A fitted model's guesses for real and hypothetical materials.

Calculations on V5Ga3 (P63/mcm) with ML-r²SCAN yield a bulk modulus K of 128 GPa.